Properties predicted by machine learning for known or invented materials:

With ML-r2SCAN with hybrid band edges, we obtain for the 4H-SiC/AlTaO4 interface (remark: a learned potential made the glass; this method failed a lab check) an electron barrier of 0.57 eV. With ML-r2SCAN with hybrid band edges, we obtain for amorphous Si0.8Be0.2O1.8 on monolayer MoSe2 (remark: a learned potential made the glass; this method failed a lab check) an electron barrier of 2.66 eV. Calculations on the Si/TmLuO3 interface with ML-r2SCAN with hybrid band edges (remark: a learned potential made the glass; this method failed a lab check; 4f levels left out) yield an electron barrier of 1.65 eV. Calculations on amorphous ThZnO3 on 4H-SiC with ML-r2SCAN with hybrid band edges (remark: a learned potential made the glass; this method failed a lab check) yield an electron barrier of -0.29 eV. With ML-r2SCAN with hybrid band edges, we obtain for amorphous GdYO3 on GaAs (remark: a learned potential made the glass; this method failed a lab check) an electron barrier of 1.77 eV. With ML-r2SCAN with hybrid band edges, we obtain for the Ge/Ca2Al2O5 interface (remark: a learned potential made the glass; this method failed a lab check) an electron barrier of 2.70 eV. Calculations on amorphous Y0.6P0.4O1.16N0.5 on 4H-SiC with ML-r2SCAN with hybrid band edges (remark: a learned potential made the glass; this method failed a lab check) yield an electron barrier of 1.42 eV. With ML-r2SCAN with hybrid band edges, we obtain for the GaN/Ba0.5Hf0.5O0.91N0.39 interface (remark: a learned potential made the glass; this method failed a lab check) an electron barrier of 1.12 eV. With ML-r2SCAN with hybrid band edges, we obtain for the MoS2 monolayer/Sc0.8N0.2O1.7 interface (remark: a learned potential made the glass; this method failed a lab check) an electron barrier of 2.06 eV. Calculations on the WSe2 monolayer/Lu0.7Si0.3O1.65 interface with ML-r2SCAN with hybrid band edges (remark: a learned potential made the glass; this method failed a lab check) yield an electron barrier of 2.21 eV. Calculations on the GaN/Nb0.8Ti0.2O2.4 interface with ML-r2SCAN with hybrid band edges (remark: a learned potential made the glass; this method failed a lab check) yield an electron barrier of 0.76 eV. With ML-r2SCAN with hybrid band edges, we obtain for the WS2 monolayer/Hf0.8Al0.2O1.9 interface (remark: a learned potential made the glass; this method failed a lab check) an electron barrier of 1.94 eV.